ML-r²SCAN+U shifted to the HSE06 gap predicts that Fe3OF7 (space group No. 10) has a refractive index at long wavelengths of 1.67.
ML-r²SCAN shifted to the HSE06 gap predicts that CsBeH3 (space group No. 14) has a refractive index at long wavelengths of 1.66.
ML-r²SCAN+rVV10 shifted to the HSE06 gap gives GdSbSe (space group No. 62) a refractive index at long wavelengths of 3.85.
ML-r²SCAN+U shifted to the HSE06 gap gives Mn4VBiAs3O15 (space group Cc) a refractive index at long wavelengths of 2.00.
ML-r²SCAN shifted to the HSE06 gap gives TlLu2IO8 (space group No. 65) a refractive index at long wavelengths of 1.99.
ML-r²SCAN shifted to the HSE06 gap gives GdB15O24 (space group C2) a refractive index at long wavelengths of 1.521.
ML-r²SCAN+rVV10 shifted to the HSE06 gap predicts that ZnSb4S7 (space group Pm) has a refractive index at long wavelengths of 3.15.
ML-r²SCAN+rVV10 shifted to the HSE06 gap predicts that KTl2LiO2 (space group No. 58) has a refractive index at long wavelengths of 2.44.
ML-r²SCAN+rVV10 shifted to the HSE06 gap predicts that C4H2S3 (space group P212121) has a refractive index at long wavelengths of 2.14.
ML-r²SCAN shifted to the HSE06 gap gives RbTlCaF6 (space group No. 102) a refractive index at long wavelengths of 1.453.
ML-r²SCAN+rVV10 shifted to the HSE06 gap gives Sn2(PO4)F (space group No. 2) a refractive index at long wavelengths of 1.93.
ML-r²SCAN shifted to the HSE06 gap predicts that Cu5As3P2S10 (space group No. 33) has a refractive index at long wavelengths of 2.82.
ML-r²SCAN+rVV10 shifted to the HSE06 gap gives Sr3CaO4 (space group No. 147) a refractive index at long wavelengths of 1.82.
ML-r²SCAN+rVV10 shifted to the HSE06 gap predicts that C20H15FSr2O2 (space group No. 14) has a refractive index at long wavelengths of 1.84.
ML-r²SCAN shifted to the HSE06 gap gives NaSrCoH6 (space group No. 216) a refractive index at long wavelengths of 1.79.
ML-r²SCAN+rVV10 shifted to the HSE06 gap gives C10H14O3Se (space group P-1) a refractive index at long wavelengths of 1.72.